Task: estimate the ML-DFT-r2SCAN result for Pt5Te6 [No. 12].
Answer: r2SCAN plasma frequency 3.88 eV

Task: estimate the ML-DFT-r2SCAN result for Ca2Ni3CuAs4 [No. 115].
Answer: plasma energy 3.94 eV

Q: What does ML-DFT-r2SCAN give for SrMg2Sn3 [No. 194]?
A: The plasma energy is 2.72 eV.

Q: What does ML-DFT-r2SCAN give for Li2IrAg [No. 225]?
A: The plasma energy is 6.10 eV.

Task: estimate the ML-DFT-r2SCAN result for Hf2Sc3N4 [No. 164].
Answer: plasma energy 3.28 eV

Q: What does ML-DFT-r2SCAN give for Y3Mn2Fe3Rh6C [No. 69]?
A: The plasma energy is 2.39 eV.

Q: What does ML-DFT-r2SCAN give for FeNi5Pd6 [No. 10]?
A: The plasma energy is 5.73 eV.

Task: estimate the ML-DFT-r2SCAN result for Ni3Hf [No. 25].
Answer: plasma energy 3.38 eV